Surrogate-model predictions

Within ML-r²SCAN+rVV10, the TiRu(110) (Pm-3m)/BaMg2P2(0001) (P-3m1) interface (remark: this method failed a lab check: work of separation) is found to have an ideal work of separation of 1.8 J/m^2. Within ML-r²SCAN+rVV10, the Gd2BiO2(001) (I4/mmm)/niobium(100) (Im-3m) interface is found to have an ideal work of separation of 3.2 J/m^2. Within ML-r²SCAN+rVV10, P63/mmc MnSb(10-10) on I-42d CuInSe2(101) (remark: this method failed a lab check: work of separation) is found to have an ideal work of separation of 0.9 J/m^2. the Nb4N5(100) (I4/m)/Ni3Ge(100) (Pm-3m) interface was studied in ML-r²SCAN+rVV10, where its ideal work of separation equals 3.4 J/m^2.